Estimates, from a fitted model

For each compound: ML-estimated Debye temperature Θ_D [kelvin]; ML-estimated bulk modulus [GPa]
Ta0.8Zr0.2 | 232 170
YV2Mg4 | 354 63
Fe1.83V0.92Al1.2Cd0.05 | 557 180
Ba0.9Sr0.1Cr2Ge2 | 272 55
V5Se4 | 331 80
Pnma CsInSO | 188 34
InBSe | 252 55
V6.9Nb0.1B3 | 749 230